formula & space group & method & average linear thermal expansion coefficient at room temperature [ppm/K] \\
\hline
CsCuHfSe3 & P21/m & ML-r²SCAN+rVV10 & 17.6 \\